Rough figures, taken from calculations and perturbed at random

| Formula | Space group | Case | Functional | Remark | Result |
|---|---|---|---|---|---|
| monoclinic HfO2 | - | nearest-neighbor pair of an extra, interstitial H atom and a F_i interstitial | approximate HSE06 | F_i–H_i can rearrange into a lower defect; the host may rearrange around F_i(0); F_i can rearrange into a lower defect | binding energy for all-neutral constituents 4.82 eV |
| rhombohedral LaAlO3 | - | vacancy of La next to interstitial H | approximate HSE06 | the host may rearrange around v_La–H_i(+1); the host may rearrange around v_La–H_i(0) | ε(+1/0) referenced to the valence band edge 0.29 eV |
| C | Fd-3m | Si substituting C and migrating via a C vacancy with charge -2, diamond-cubic | approximate r2SCAN | - | energy barrier for diffusion (excluding formation) (in all three dimensions) 8.35 eV |
| α-quartz GeO2 | - | complex of P substituting for Ge and Si substituting for Ge at nearest-neighbour separation | approximate HSE06 | P_Ge–Si_Ge(-1) has rearranged away from the named sites; the host may rearrange around P_Ge–Si_Ge(-1) | transition level below conduction band (+1/-1) 0.6 eV |